Cr2.4V0.6B4 (Immm, #71) has an ML-estimated thermal conductivity of approximately 11.0 W m⁻¹ K⁻¹.

BaSrZnP2 has an ML-estimated band gap of approximately 2.0 eV.

Au2Pb0.913Rh0.038 has an ML-estimated electrical resistivity of approximately 237 μΩ cm.

Li0.99Zn0.05B0.01C1.95N3 has an ML-estimated mean atomic volume of approximately 11.66 Å³.

As0.97P0.03 has an ML-estimated static dielectric constant of approximately 19.3.

BaAgBiSe3 has an ML-estimated band gap of approximately 1.1 eV.

B2GaMn2 has an ML-estimated shear modulus of approximately 107 GPa.

Nb2Ge has an ML-estimated bulk modulus K of approximately 220 GPa.

CsHgC3O3N3 has an ML-estimated work function of approximately 5.33 eV.

Sc3TiMn12CuSn24 has an ML-estimated mean atomic volume of approximately 19.09 Å³.

Sr7HfGe3N8 has an ML-estimated band gap of approximately 1.0 eV.

SrSi3NiMo has an ML-estimated Debye temperature of approximately 528 kelvin.